Estimates, from a fitted model

ML-estimated modulus of rigidity [GPa]
LiHo₂TlGe₂, 37.9
AlNi0.86Ag0.14, 70
Ca₃Gd₆Fe₆NiO₂₂, 73
ZnGeO₃ (zinc metagermanate), 64
Ca8W3Cl2O24, 31.0